ML-r2SCAN with HSE06 band edges gives TaPd2 on Ga2AsP(001) (remark: this method failed a lab check) an electron barrier of 1.05 eV.